{"compound": "Ba4Nb2O12Te", "space_group": "R3m", "system": "substitutional arsenic on the tellurium site", "method": "ML-r2SCAN with HSE06 band edges", "remark": "further charges may be stable", "(0/1-) charge transition level above the VBM [eV]": 1.01}
{"compound": "Ba2GeHf4O15Sr4", "space_group": "P2_1", "system": "substitutional aluminum on the hafnium site", "method": "ML-r2SCAN with HSE06 band edges", "remark": "further charges may be stable", "(0/1-) charge transition level above the VBM [eV]": 0.76}